Surrogate-model predictions

According to ML-predicted r2SCAN+rVV10, the rhombohedral Ti8C5(0001)/hexagonal K3Sb(0001) interface (remark: this method failed a lab check: work of separation) has an ideal work of separation of 0.73 J m-2.

At the ML-predicted r2SCAN+rVV10 level, the tetragonal TiAl3(001)/orthorhombic Cs2Se3(010) interface (remark: this method failed a lab check: work of separation) shows an ideal work of separation of 1.55 J m-2.

According to ML-predicted r2SCAN+rVV10, the hexagonal Hf2S(0001)/orthorhombic GdAlO3(110) interface (remark: this method failed a lab check: work of separation) has an ideal work of separation of 2.34 J m-2.

According to ML-predicted r2SCAN+rVV10, Fm-3m Pd(111) on Fm-3m NaI(100) (remark: this method failed a lab check: work of separation) has an ideal work of separation of 0.83 J m-2.

At the ML-predicted r2SCAN+rVV10 level, the perovskite LaRhO3(100)/tetragonal BaO2(001) interface shows an ideal work of separation of 0.99 J m-2.

According to ML-predicted r2SCAN+rVV10, Im-3m Na(110) on P63/m Nb3Se4(10-10) has an ideal work of separation of 1.17 J m-2.

According to ML-predicted r2SCAN+rVV10, the β-Mo2N(101)/rhombohedral KPrS2(10-14) interface (remark: this method failed a lab check: work of separation) has an ideal work of separation of 1.82 J m-2.

According to ML-predicted r2SCAN+rVV10, the tetragonal NbP(101)/rhombohedral RbErO2(0001) interface (remark: this method failed a lab check: work of separation) has an ideal work of separation of 0.6 J m-2.

At the ML-predicted r2SCAN+rVV10 level, the D022 NbGa3(001)/tetragonal BaCu2O2(001) interface (remark: this method failed a lab check: work of separation) shows an ideal work of separation of 1.25 J m-2.

According to ML-predicted r2SCAN+rVV10, I-43m Pd16S7(110) on F-43m ZnTe(110) (remark: this method failed a lab check: work of separation) has an ideal work of separation of 1.28 J m-2.

At the ML-predicted r2SCAN+rVV10 level, Pm-3m YbIn(111) on Fm-3m Al(111) shows an ideal work of separation of 1.62 J m-2.

According to ML-predicted r2SCAN+rVV10, P63/mmc Hf2S(10-12) on Fm-3m PbTe(100) (remark: this method failed a lab check: work of separation) has an ideal work of separation of 2.17 J m-2.

According to ML-predicted r2SCAN+rVV10, the monoclinic Sr2Ru3O10(10-1)/cubic TiRu(110) interface has an ideal work of separation of 5.21 J m-2.

According to ML-predicted r2SCAN+rVV10, the TiSi2(010) (Fddd)/hexagonal Zr(10-11) interface has an ideal work of separation of 3.66 J m-2.

At the ML-predicted r2SCAN+rVV10 level, Sc(0001) on Mo2B(101) (CuAl2 structure) (remark: this method has passed no lab check, and failed one on pairs that react) shows an ideal work of separation of 4.15 J m-2.

According to ML-predicted r2SCAN+rVV10, the hexagonal MoC(10-10)/L12 NbRh3(110) interface has an ideal work of separation of 4.97 J m-2.